{"compound": "Dy2Y2Ge2C", "space_group": "I4/mmm", "method": "ML-r2SCAN meta-GGA", "remark": "4f levels left out", "predicted bandgap energy [eV]": 0.00}
{"compound": "MnHf2O6", "space_group": "P21/c", "method": "ML-r²SCAN+U", "predicted bandgap energy [eV]": 2.21}